{"formula": "Ni(111)/rutile-structured SnO2(100)", "xc": "ML-r2SCAN+rVV10 with HSE06 band edges", "Schottky barrier Φ_n [eV]": -0.15}
{"formula": "orthorhombic Pt2Zn", "sg": "Imma", "xc": "ML-r2SCAN+rVV10", "estimated E_g [eV]": 0.00}
{"formula": "orthorhombic Si", "sg": "Cmcm", "case": "Ga(Si) center, at the defect's most favorable μ limit", "xc": "ML-r2SCAN with HSE06 band edges", "remark": "further charges may be stable", "defect formation energy E^f for a mid-gap Fermi level [eV]": 0.35}
{"formula": "tetragonal ordered Ge0.25Si0.75C(114)", "sg": "P-4m2", "xc": "ML-r2SCAN", "surface energy σ [J/m2]": 3.12}